ML-r2SCAN+rVV10 predicts that monolayer GeSe on Sn(101) has an unrelaxed work of separation W$_{sep}$ of 0.5 J m-2.
ML-r2SCAN+rVV10 predicts that monolayer SnO on Os(0001) has an unrelaxed work of separation W$_{sep}$ of 2.0 J m-2.
ML-r2SCAN+rVV10 gives monolayer Bi$_{2}$Se$_{3}$ in contact with Pt$_{3}$Sn(111) an unrelaxed work of separation W$_{sep}$ of 0.8 J m-2.
ML-r2SCAN+rVV10 gives monolayer PtTe$_{2}$ in contact with ZrTe$_{2}$ an unrelaxed work of separation W$_{sep}$ of 0.3 J m-2.
ML-r2SCAN+rVV10 predicts that monolayer GaTe in contact with In(101) has an unrelaxed work of separation W$_{sep}$ of 0.3 J m-2.
ML-r2SCAN+rVV10 predicts that monolayer PbI$_{2}$ in contact with Cu(100) has an unrelaxed work of separation W$_{sep}$ of 0.5 J m-2.
ML-r2SCAN+rVV10 predicts that monolayer BiOCl in contact with Sb(01$\bar{1}$2) has an unrelaxed work of separation W$_{sep}$ of 0.3 J m-2.
ML-r2SCAN+rVV10 predicts that monolayer PdSe$_{2}$ in contact with Cd(0001) has an unrelaxed work of separation W$_{sep}$ of 0.5 J m-2.
ML-r2SCAN+rVV10 gives monolayer PdSe2 on Sb(01-12) an unrelaxed work of separation W$_{sep}$ of 0.4 J m-2.
ML-r2SCAN+rVV10 gives monolayer PdSe$_{2}$ in contact with Ag(111) an unrelaxed work of separation W$_{sep}$ of 1.0 J m-2.
ML-r2SCAN+rVV10 predicts that monolayer MoS2 on ZrN(100) has an unrelaxed work of separation W$_{sep}$ of 1.3 J m-2.
ML-r2SCAN+rVV10 gives monolayer BiOCl in contact with TiN(110) an unrelaxed work of separation W$_{sep}$ of 1.5 J m-2.
ML-r2SCAN+rVV10 gives monolayer GeSe in contact with TaC(100) an unrelaxed work of separation W$_{sep}$ of 0.9 J m-2.
ML-r2SCAN+rVV10 predicts that monolayer ZrSe$_{2}$ in contact with HfTe$_{2}$ has an unrelaxed work of separation W$_{sep}$ of 0.2 J m-2.
ML-r2SCAN+rVV10 gives monolayer PtSe$_{2}$ in contact with NiTe$_{2}$ an unrelaxed work of separation W$_{sep}$ of 0.3 J m-2.
ML-r2SCAN+rVV10 predicts that monolayer TiS3 on Pd(111) has an unrelaxed work of separation W$_{sep}$ of 1.7 J m-2.
ML-r2SCAN+rVV10 gives monolayer arsenene in contact with Fe(100) an unrelaxed work of separation W$_{sep}$ of 2.8 J m-2.
ML-r2SCAN+rVV10 gives monolayer WSSe (Se side down) on Sb(01-12) an unrelaxed work of separation W$_{sep}$ of 0.3 J m-2.
ML-r2SCAN+rVV10 predicts that monolayer ZrSe$_{2}$ in contact with Os(0001) has an unrelaxed work of separation W$_{sep}$ of 1.5 J m-2.
ML-r2SCAN+rVV10 gives monolayer α-In$_{2}$Se$_{3}$ (octahedral In down) in contact with Cd(0001) an unrelaxed work of separation W$_{sep}$ of 0.6 J m-2.
ML-r2SCAN+rVV10 gives monolayer WSi$_{2}$N$_{4}$ in contact with Rh(110) an unrelaxed work of separation W$_{sep}$ of 0.8 J m-2.
ML-r2SCAN+rVV10 gives monolayer GaSe in contact with NiSi$_{2}$(111) an unrelaxed work of separation W$_{sep}$ of 0.3 J m-2.
ML-r2SCAN+rVV10 gives monolayer WS$_{2}$ in contact with Ag(110) an unrelaxed work of separation W$_{sep}$ of 0.7 J m-2.
ML-r2SCAN+rVV10 predicts that monolayer arsenene on Pd(110) has an unrelaxed work of separation W$_{sep}$ of 2.6 J m-2.
ML-r2SCAN+rVV10 predicts that monolayer ZrNCl in contact with Ir(110) has an unrelaxed work of separation W$_{sep}$ of 0.6 J m-2.
ML-r2SCAN+rVV10 predicts that monolayer MoSe2 on Td-MoTe2 has an unrelaxed work of separation W$_{sep}$ of 0.3 J m-2.
ML-r2SCAN+rVV10 gives monolayer HfS$_{2}$ in contact with Sc(10$\bar{1}$0) an unrelaxed work of separation W$_{sep}$ of 2.9 J m-2.
ML-r2SCAN+rVV10 predicts that monolayer h-BN on Ru(10-10) has an unrelaxed work of separation W$_{sep}$ of 0.7 J m-2.
ML-r2SCAN+rVV10 predicts that monolayer WSi$_{2}$N$_{4}$ in contact with TiC(100) has an unrelaxed work of separation W$_{sep}$ of 0.4 J m-2.
ML-r2SCAN+rVV10 predicts that monolayer BiOCl in contact with TiSe$_{2}$ has an unrelaxed work of separation W$_{sep}$ of 0.2 J m-2.
ML-r2SCAN+rVV10 predicts that monolayer BiOBr on Sn(100) has an unrelaxed work of separation W$_{sep}$ of 0.3 J m-2.
ML-r2SCAN+rVV10 predicts that monolayer antimonene in contact with Ga(010) has an unrelaxed work of separation W$_{sep}$ of 1.0 J m-2.